Surrogate-model predictions

formula; system; method; E_B (neutral) [eV]
4H-SiC; complex of an aluminum atom occupying a silicon site and a nickel interstitial; ML-estimated HSE06; 1.8